Learned estimates of DFT results (not first-principles results).

When an a-Al$_{0.7}$La$_{0.3}$O$_{1.5}$/WS$_2$ monolayer gate stack is calculated with ML-r²SCAN with hybrid band edges (remark: a learned potential made the glass; this method failed a lab check), the conduction band offset ΔE$_c$ (positive if lower in the semiconductor) is 2.66 eV.
We ran ML-r²SCAN with hybrid band edges on an a-Si$_{0.7}$Sn$_{0.3}$O$_2$/Si gate stack (remark: a learned potential made the glass; this method failed a lab check) and found that its conduction band offset ΔE$_c$ (positive if lower in the semiconductor) is 0.90 eV.
When amorphous Si0.8B0.2O1.38N0.35 on GaN is calculated with ML-r²SCAN with hybrid band edges (remark: a learned potential made the glass; this method failed a lab check), the conduction band offset ΔE$_c$ (positive if lower in the semiconductor) is 3.84 eV.
When an a-Hf$_{0.7}$Sn$_{0.3}$O$_2$/SiGe gate stack is calculated with ML-r²SCAN with hybrid band edges (remark: a learned potential made the glass; this method failed a lab check), the conduction band offset ΔE$_c$ (positive if lower in the semiconductor) is 0.93 eV.
When an a-Dy$_{0.8}$In$_{0.2}$O$_{1.5}$/InAs gate stack is calculated with ML-r²SCAN with hybrid band edges (remark: a learned potential made the glass; this method failed a lab check; 4f levels left out), the conduction band offset ΔE$_c$ (positive if lower in the semiconductor) is 2.32 eV.
We ran ML-r²SCAN with hybrid band edges on an a-Si$_{0.7}$Tb$_{0.3}$O$_{1.13}$N$_{0.48}$/GaN gate stack (remark: a learned potential made the glass; this method failed a lab check; 4f levels left out) and found that its conduction band offset ΔE$_c$ (positive if lower in the semiconductor) is 2.66 eV.
We ran ML-r²SCAN with hybrid band edges on an a-Al$_{0.5}$Pr$_{0.5}$O$_{1.09}$N$_{0.27}$/GaN gate stack (remark: a learned potential made the glass; this method failed a lab check; 4f levels left out) and found that its conduction band offset ΔE$_c$ (positive if lower in the semiconductor) is 1.54 eV.
We ran ML-r²SCAN with hybrid band edges on an a-Si$_{0.7}$Ge$_{0.3}$O$_2$/In$_2$AsP gate stack (remark: a learned potential made the glass; this method failed a lab check) and found that its conduction band offset ΔE$_c$ (positive if lower in the semiconductor) is 3.72 eV.
We ran ML-r²SCAN with hybrid band edges on amorphous SiMgO3 on GaN (remark: a learned potential made the glass; this method failed a lab check) and found that its conduction band offset ΔE$_c$ (positive if lower in the semiconductor) is 3.01 eV.
When an a-Hf$_{0.6}$Zr$_{0.4}$O$_2$/WS$_2$ monolayer gate stack is calculated with ML-r²SCAN with hybrid band edges (remark: a learned potential made the glass; this method failed a lab check), the conduction band offset ΔE$_c$ (positive if lower in the semiconductor) is 1.68 eV.
We ran ML-r²SCAN with hybrid band edges on an a-Si$_{0.9}$Hf$_{0.1}$O$_2$/Ge$_7$Sn gate stack (remark: a learned potential made the glass; this method failed a lab check) and found that its conduction band offset ΔE$_c$ (positive if lower in the semiconductor) is 4.55 eV.
We ran ML-r²SCAN with hybrid band edges on an a-AlYO$_3$/GaAs gate stack (remark: a learned potential made the glass; this method failed a lab check) and found that its conduction band offset ΔE$_c$ (positive if lower in the semiconductor) is 2.10 eV.